GaPSe₄ in P2₁/c, (100) face by ML-r²SCAN+rVV10 => VBM depth below vacuum 5.90 eV
Cu₂MgSiSe₄ in Pmn2₁, (010) face by ML-r²SCAN+rVV10 => VBM depth below vacuum 5.15 eV
Rb₂GeF₆ in Fm-3m, (110) face by ML-DFT-r2SCAN => VBM depth below vacuum 9.04 eV
SrPbO₃ in P-1, (012) face by ML-DFT-r2SCAN => VBM depth below vacuum 5.61 eV